Estimates for ideal, clean interfaces

| Formula | Method | Remark | Work of separation [J/m²] |
|---|---|---|---|
| Ni(001) on Sc-ended ScB2(0001) (aluminium diboride structure) | surrogate r2SCAN+rVV10 | this method has passed no lab check, and failed one on pairs that react | 4.49 |
| P6/mmm ScB2(0001)/P63/mmc Hf2S(0001) junction | surrogate r2SCAN+rVV10 | - | 7.15 |
| Fe(110) on TiC(001) (rock salt structure) | surrogate r2SCAN+rVV10 | this method has passed no lab check, and failed one on pairs that react | 3.56 |
| Sr(111) on Sn-terminated Zr2SnC(0001) (211 MAX structure) | surrogate r2SCAN+rVV10 | this method has passed no lab check, and failed one on pairs that react | 2.07 |
| Fm-3m ScSb(100)/C2/m HgCdO2(11-1) junction | surrogate r2SCAN+rVV10 | this method failed a lab check: work of separation | 1.68 |
| Pm-3n Mo3Ge(100)/Cmcm ZrGe2(010) junction | surrogate r2SCAN+rVV10 | - | 3.27 |
| Pnnm FeAs2(001)/I41/a CaZnF4(101) junction | surrogate r2SCAN+rVV10 | - | 0.91 |
| Pnma BaCeO3(010) on F-43m AlSb(110) | surrogate r2SCAN+rVV10 | - | 0.9 |
| Cmcm YGe3(001)/P6/mmm YbSi2(11-20) junction | surrogate r2SCAN+rVV10 | - | 1.59 |
| R-3m NaTmS2(10-14)/P4/nmm LaSF(001) junction | surrogate r2SCAN+rVV10 | - | 1.14 |
| Pm-3m VRh3(100) on Pm-3m HfRu(100) | surrogate r2SCAN+rVV10 | - | 5.33 |
| Pm-3m ScPd3(111)/Pm-3m PaIr3(110) junction | surrogate r2SCAN+rVV10 | - | 3.87 |
| Fm-3m AgBr(110)/Pbca PdSe2(001) junction | surrogate r2SCAN+rVV10 | - | 0.55 |
| P63/mmc Ti2AlN(0001)/4H SiC(0001)A junction | surrogate r2SCAN+rVV10 | this method failed a lab check: work of separation | 5.45 |
| Pm-3m ZrRu(100) on P42/mnm MoO2(101) | surrogate r2SCAN+rVV10 | - | 4.16 |
| Fm-3m Pd(110)/Pnma Cr3C2(100) junction | surrogate r2SCAN+rVV10 | - | 4.71 |
| Pm-3m Ti3AlN(100)/F-43m CdS(110) junction | surrogate r2SCAN+rVV10 | this method failed a lab check: work of separation | 1.78 |
| P-3m1 SrZn2As2(0001)/R-3 BiI3(01-12) junction | surrogate r2SCAN+rVV10 | - | 0.41 |
| K(110) on BN(0001) (layered boron nitride structure) | surrogate r2SCAN+rVV10 | this method failed its lab check | 0.2 |
| Cmcm Sr3Sn2O7(100)/P-43m Cu3VSe4(100) junction | surrogate r2SCAN+rVV10 | - | 0.95 |
| I-42m Cu2WS4(001)/Fdd2 Ag2O3(010) junction | surrogate r2SCAN+rVV10 | - | 0.85 |
| R-3c LaAlO3(11-20)/Ama2 Sr2SnS4(100) junction | surrogate r2SCAN+rVV10 | - | 0.57 |
| Pm-3m PrHg(110) on I4/mmm Bi2O2Te(101) | surrogate r2SCAN+rVV10 | this method failed a lab check: work of separation | 1.73 |
| I-43d Y2C3(100) on Pna21 BiInO3(110) | surrogate r2SCAN+rVV10 | this method failed a lab check: work of separation | 2.14 |
| P4/mmm MnPt(110)/C2/m Hf2Te(001) junction | surrogate r2SCAN+rVV10 | - | 2.14 |
| Cmc21 Sr2Nb2O7(010) on Cmc21 SrBi2Ta2O9(100) | surrogate r2SCAN+rVV10 | - | 0.82 |
| P6/mmm YCu5(10-10)/Fm-3m Au(111) junction | surrogate r2SCAN+rVV10 | - | 3.11 |
| Fd-3m NdMg2(110)/P63/m Ti3Se4(10-10) junction | surrogate r2SCAN+rVV10 | - | 1.72 |
| Pnma Ir2Si(010)/P-43m Cu3VSe4(100) junction | surrogate r2SCAN+rVV10 | this method failed a lab check: work of separation | 1.41 |
| Pm-3n Nb3Sn(100) on Fm-3m Ni(100) | surrogate r2SCAN+rVV10 | - | 3.82 |
| Fm-3m HfB12(111)/I4/mmm MoSi2(110) junction | surrogate r2SCAN+rVV10 | - | 4.17 |
| Pm-3m FeNi3(100)/Pm-3m Sr3SnO(110) junction | surrogate r2SCAN+rVV10 | - | 1.52 |